Output of a DFT surrogate for materials that may not exist (not first-principles results).

We ran ML-r2SCAN meta-GGA on MnSiTi [P4/nmm] and found that its width of the energy range where the principal components of Re ε differ in sign is 0.000 eV.

When AlPtTi [P63/mmc] is calculated with ML-r2SCAN meta-GGA, the width of the energy range where the principal components of Re ε differ in sign is 0.000 eV.

We ran ML-r2SCAN meta-GGA on Sb5Si3Ti4 [P-1] and found that its width of the energy range where the principal components of Re ε differ in sign is 0.000 eV.

When Sc2NiIr [P4/mmm] is calculated with ML-r2SCAN meta-GGA, the width of the energy range where the principal components of Re ε differ in sign is 0.000 eV.

We ran ML-r2SCAN meta-GGA on CuLa2Zn2 [Immm] and found that its width of the energy range where the principal components of Re ε differ in sign is 0.000 eV.

We ran ML-r2SCAN meta-GGA on Ti6GeGa2 [C2/m] and found that its width of the energy range where the principal components of Re ε differ in sign is 0.000 eV.

We ran ML-r2SCAN meta-GGA on CaFe2Ga4Rh [R-3m] and found that its width of the energy range where the principal components of Re ε differ in sign is 0.001 eV.

We ran ML-r2SCAN meta-GGA on ordered Ba0.5Ca0.5PdGa2 [Amm2] and found that its width of the energy range where the principal components of Re ε differ in sign is 0.000 eV.

When BaIn2Ni4Pt [Pmma] is calculated with ML-r2SCAN meta-GGA, the width of the energy range where the principal components of Re ε differ in sign is 0.000 eV.

When In2Rh3Sn2 [C2/m] is calculated with ML-r2SCAN meta-GGA, the width of the energy range where the principal components of Re ε differ in sign is 0.000 eV.

When LuRuGe2 [Pnma] is calculated with ML-r2SCAN meta-GGA, the width of the energy range where the principal components of Re ε differ in sign is 0.000 eV.

When Cu42Pt36Re [R3m] is calculated with ML-r2SCAN meta-GGA, the width of the energy range where the principal components of Re ε differ in sign is 0.000 eV.

When AuNi6Pt5 [P2/m] is calculated with ML-r2SCAN meta-GGA, the width of the energy range where the principal components of Re ε differ in sign is 0.000 eV.

When GaMgZn2 [Amm2] is calculated with ML-r2SCAN meta-GGA, the width of the energy range where the principal components of Re ε differ in sign is 0.000 eV.

We ran ML-r2SCAN meta-GGA on Zn5Ir6Pd3PtAu [P2/m] and found that its width of the energy range where the principal components of Re ε differ in sign is 0.000 eV.

We ran ML-r2SCAN meta-GGA on ErPd3Sb4Sr2 [P-4m2] and found that its width of the energy range where the principal components of Re ε differ in sign is 0.013 eV.